Machine-learning estimates, not calculations

Crystal; System; Functional; Binding energy (C_i′′ + H_i′ ⇌ (C_i-H_i)′′′, energy released on pairing) [eV]
monoclinic HfO2; complex formed by a hydrogen interstitial and a carbon interstitial (H_i–C_i); ML-predicted HSE; 0.38